# Estimates from a network trained on simulations for real and hypothetical materials (not first-principles results)

Task: estimate the ML-HSEsol result for Ag4Zn7Al4SbTe16 (space group I-4).
Answer: estimated band-gap energy 0.42 eV

Q: What does ML-HSE give for Mg2Al3Si3Ge2As7 (space group P212121)?
A: The estimated band-gap energy is 1.53 eV.

Q: What does ML-HSE give for cadmium titanate (space group C2/c)?
A: The estimated band-gap energy is 4.59 eV.

Q: What does ML-HSE give for BaSc4C2N2 (space group Cmce)?
A: The estimated band-gap energy is 0.35 eV.

Task: estimate the ML-GW (G0W0@r2SCAN) result for ordered Mg0.75Zn1.25PtO4 (space group Cm).
Answer: estimated band-gap energy 3.08 eV

Task: estimate the ML-DD-RSH-CAM result for MgAl2SnN4 (space group Cmc21).
Answer: estimated band-gap energy 4.17 eV

Task: estimate the ML-HSE result for Cu10Hg3Mg2Ge5S20 (space group P63mc).
Answer: estimated band-gap energy 1.46 eV

Task: estimate the ML-HSE result for MgZr2MnO8 (space group Cmmm).
Answer: estimated band-gap energy 0.13 eV

Task: estimate the ML-HSE result for Cs2SbF5 (space group Cmcm).
Answer: estimated band-gap energy 6.02 eV

Task: estimate the ML-HSE result for Ba2HgSb2 (space group Cmc21).
Answer: estimated band-gap energy 0.49 eV

Task: estimate the ML-HSE result for ordered Na0.8Cs0.2I (space group Immm).
Answer: estimated band-gap energy 4.62 eV

Task: estimate the ML-HSE result for Sr5As3F (space group I4/mcm).
Answer: estimated band-gap energy 1.44 eV